Estimated by a model fitted to DFT

formula  theory  work of separation [J m-2]
R-3 MgTiO3(0001) on P41212 SiO2(101)  surrogate r2SCAN+rVV10  2.3